According to ML-r²SCAN+rVV10, bilayer TaS4Br (remark: this method failed a lab check) has a work of separation of 0.254 J/m².
At the ML-r²SCAN+rVV10 level, BaCl₂ (2L) (remark: this method failed a lab check) shows a work of separation of 0.287 J/m².
At the ML-r²SCAN+rVV10 level, GaNbSe₃ (2L) (remark: this method failed a lab check) shows a work of separation of 0.306 J/m².
At the ML-r²SCAN+rVV10 level, bilayer CaB2N2H10 (remark: this method failed a lab check) shows a work of separation of 0.277 J/m².
At the ML-r²SCAN+rVV10 level, bilayer RuOCl2 (remark: this method failed a lab check) shows a work of separation of 0.270 J/m².
According to ML-r²SCAN+rVV10, AlNH₃F₃ (2L) (remark: this method failed a lab check) has a work of separation of 0.575 J/m².
At the ML-r²SCAN+rVV10 level, bilayer K2Ir(OH)6 (remark: this method failed a lab check) shows a work of separation of 0.502 J/m².
According to ML-r²SCAN+rVV10, Zr₂SiAsTe₂ (2L) (remark: this method failed a lab check) has a work of separation of 0.412 J/m².
According to ML-r²SCAN+rVV10, RuAg₂Cl₆ (2L) (remark: this method failed a lab check) has a work of separation of 0.247 J/m².
At the ML-r²SCAN+rVV10 level, bilayer PdPS (remark: this method failed a lab check) shows a work of separation of 0.440 J/m².
At the ML-r²SCAN+rVV10 level, ReSeS (2L) (remark: this method failed a lab check) shows a work of separation of 0.333 J/m².
According to ML-r²SCAN+rVV10, ScGeS₃ (2L) (remark: this method failed a lab check) has a work of separation of 0.258 J/m².